These calculated values have been blurred a little, so none is exact.

The approximate r2SCAN number for the 3D migration energy barrier E<sub>m</sub> of Zn migration by the vacancy mechanism in Pt (Fm-3m, fcc, on Pt's site, paired with a vacancy of Pt) is about 0.8 eV.
Within approximate r2SCAN, the barrier to migration in the [0 0 1] direction for W migration by the vacancy mechanism in HfO2 (P21/c, monoclinic, on Hf's site, paired with a vacancy of Hf, charge -2) (remark: The r2SCAN search in the smaller supercell gave a path whose top lies 0.2 eV above this path's highest saddle in that same cell) comes to about 3.45 eV.
Applied to diffusion of interstitial phosphorus in hexagonal Si<sub>3</sub>N<sub>4</sub> (P6<sub>3</sub>/m, β-phase, q = -1), approximate r2SCAN gives the barrier to migration in the [0 0 1] direction as 0.65 eV.
With the approximate HSE06 functional, the barrier to migration in the [0 0 1] direction for diffusion of the C<sub>O</sub>-V<sub>O</sub> complex in trigonal SiO<sub>2</sub> (P3<sub>2</sub>21, α-quartz, q = -2) (remark: The r2SCAN search in the smaller supercell gave a path whose top lies 0.4 eV above this path's highest saddle in that same cell; In r2SCAN a form with the empty site further from the guest, or the host further rearranged, lies up to 0.8 eV below the lowest compact form; The r2SCAN search in 72 sites also met a path whose top is at only about 4.2 eV; The lowest form's or the saddle's largest moves, in the smaller cell and then in HSE06, add up to over 0.8 Å, so HSE06's value is less sure) works out to about 4.28 eV.
